Source of all values: a machine-learned model estimating the named method's output, not calculations or measurements. Some random noise has been added.

The estimated r2SCAN result for the interface segregation energy (referenced to the dopant inside the semiconductor, negative if the best interface site attracts it) of a substitutional Sn atom at the interface between amorphous Hf0.5Zr0.5O1.45N0.36 and Si(001) (remark: an idealized interface; a learned potential made the glass) is -0.42 eV.
The estimated HSE06 data give the binding energy (cost of moving the two defects far apart, all species neutral) for a defect pair in SiGe, ordered as zinc blende (the real alloy is random) with S occupying one Si site next to the Y-on-Ge substitution as 3.24 eV.
The dopant segregation energy (best interface site relative to the semiconductor interior, negative if the interface is preferred) obtained with estimated r2SCAN for the Os (hcp)/Si(001) interface with an interstitial Zn atom (remark: an idealized interface) is -2.36 eV.
For a substitutional Mg atom where NiGe (MnP type) meets Si(110) (remark: an idealized interface), the dopant segregation energy (best interface site relative to the semiconductor interior, negative if the interface is preferred) at the estimated r2SCAN level of theory is about -3.0 eV.
If estimated HSE06 is used for a complex of a single In atom replacing Si and a single Bi atom replacing Si at nearest-neighbour separation in silicon (remark: all defects neutral), the resulting defect-defect binding energy is 1.07 eV.
Estimated defect-pair binding energy for substitutional Sb on the Ge site and a single Pt atom replacing Ge on neighbouring sites in SiGe (remark: all defects neutral) (estimated HSE06): about 1.4 eV.
For the relaxed separation work for Sb(0001) in contact with anti-CdI2-type Ta2C(01-11) across an interface containing N at a coverage of 0.62 ML (remark: not checked against measurements), the estimated r2SCAN value is 0.2 J/m2.
Question: For Ge substituting for Ce with an empty O lattice site as its nearest neighbour in fluorite CeO2 (remark: all defects neutral), what is the pair binding energy in estimated HSE06? Answer: 0.7 eV.
